{"formula": "Bi2GeO5", "sg": "Cmc21", "case": "at 300 K", "xc": "ML-r2SCAN", "lattice heat diffusivity [mm²/s]": 0.72}
{"formula": "orthorhombic Ge₂Mg₆Si", "sg": "Immm", "case": "temp. 300 K", "xc": "ML-r2SCAN", "lattice heat diffusivity [mm²/s]": 3.89}
{"formula": "orthorhombic Cr₂O₉P₂Pb", "sg": "Pnma", "case": "temp. 300 K", "xc": "ML-r2SCAN+U", "lattice heat diffusivity [mm²/s]": 0.91}
{"formula": "monoclinic F₁₂Fr₃Ga₂KNa₂", "sg": "P2₁", "case": "temp. 300 K", "xc": "ML-r2SCAN", "lattice heat diffusivity [mm²/s]": 0.348}